Estimates, from a fitted model

Columns: ML-estimated ionisation energy [eV]; ML-estimated band-gap energy [eV]; ML-estimated maximum zone-centre phonon frequency [cm⁻¹]
Cu1.6Co0.4O | 5.4, 2.22, 589
FeBaSeF | 4.4, 1.74, 307
ZrI4 | 6.5, 2.38, 234
BSI | 6.4, 3.36, 1065
In2.085S0.05O2.95 | 7.3, 3.28, 656
LaBe3P3 | 4.6, 0.45, 593
SnH5CN2F3 | 7.3, 4.46, 3069
Ca5C3Se2O17 | 8.0, 5.02, 1485
Ru3CdZnS8 | 5.4, 0.66, 412
P2S3 (P21/c) | 6.6, 3.13, 560
ZnI (F-43m) | 6.2, 3.49, 211
CoCl | 6.4, 2.46, 294
ZrS0.21Se1.79 | 6.2, 1.07, 295
LaF2 | 4.8, 2.21, 338
Li2GeTe4Hg (I-42m) | 5.6, 0.66, 355
Y3Rb9P2Br18Cl6 | 6.6, 3.48, 356
Sr3.55Lu0.45Bi3 | 3.5, 0.35, 146